At the ML-r²SCAN level, Sm4Mg9U4Sn3 (I-4m2) (remark: 4f levels left out) shows an estimated VBM–CBM gap of 0.0 eV. According to ML-r²SCAN, a dilute Cu solute in Cr (Im-3m) has a heat of solution with respect to the pure elemental solute of 0.9 eV. At the ML-DD-RSH-CAM level, interstitial hydrogen in WMoS4 (P-6m2, no. 187) (remark: further charges may be stable) shows an acceptor ionization energy (0/-) of 1.3 eV. At the ML-HSE06 level, Se on Cl's site in NH4CsCl2 (Pnma) (remark: further charges may be stable) shows an acceptor ionization energy (0/-) of 3.2 eV. According to ML-RPBE, a (110)-oriented Fe5Co9TaSi5 surface (Imm2, no. 44) has a DFT-RPBE OH adsorption energy of -0.8 eV. At the ML-GW (G0W0@HSE06) level, Ag2AlBO4 (I-4, no. 82) shows an estimated VBM–CBM gap of 3.4 eV. At the ML-r²SCAN level, amorphous SiO2/HfO2 with an oxide layer of 75% La and 25% Th (remark: a learned potential made the glass; this method failed a lab check; the HfO2 is largely crystalline) shows a threshold voltage shift of -0.58 V. According to ML-r2SCAN+rVV10, F-43m CdTe (110) with an I4/mmm VNi3 (001) overlayer (remark: this method failed a lab check) has a work per unit area to separate the interface into two free surfaces of 2.0 J/m2. According to ML-r2SCAN+rVV10, FeCl2 in bilayer form (remark: this method failed a lab check) has an energy per unit area required to separate the layers of 0.21 J/m2. At the ML-r2SCAN with HSE06 band edges level, interstitial lithium in Li3NbO4 (C2/c, no. 15) (remark: further charges may be stable) shows a (+/0) donor level above the valence band of 4.5 eV. According to ML-r2SCAN with HSE06 band edges, Si (111) covered by Hf3Rh5 (remark: this method failed a lab check) has an n-SBH of 0.6 eV. According to ML-r²SCAN, Cs2BaW2O8 (R-3m, no. 166) has an estimated VBM–CBM gap of 5.6 eV. At the ML-r2SCAN+rVV10 level, amorphous Cu80P20 oxide (remark: a learned potential made the glass) shows a formation energy relative to the pure elements of -1.6 eV/atom. At the ML-HSE06 level, a (113)-oriented Cs2SeI6 surface (P4/mnc, no. 128) (from the bulk band edges) shows an E_vac − E_VBM of 6.2 eV. At the ML-r²SCAN level, Sc2MgNb (Cmmm, no. 65) shows a bulk elastic modulus of 63 GPa. At the ML-r2SCAN+rVV10 with HSE06 band edges level, PtTe2 monolayer in contact with Td-MoTe2 (remark: this method failed a lab check) shows an n-SBH of 0.8 eV.